Estimated by a model fitted to DFT

- baddeleyite-type HfO2, As_O substitution next to a Li_i interstitial: ML-estimated HSE06 (remark: shallow levels aren't counted) position of the +8/+6 level above the VBM 0.77 eV